Surrogate-model predictions

4H-SiC in P63mc, interstitial Li atom paired with N occupying one C site at nearest-neighbour distance by estimated HSE06 -> binding energy with pair and constituents neutral 1.25 eV